A fitted model's guesses for real and hypothetical materials (not first-principles results)

ML-r²SCAN+rVV10 run on Ca3CeTePt2Se8 [P3m1] finished: predicted band gap = 0.05 eV
ML-r2SCAN run on Ti3Cr10Si8Te14 [R-3m] finished: predicted band gap = 0.00 eV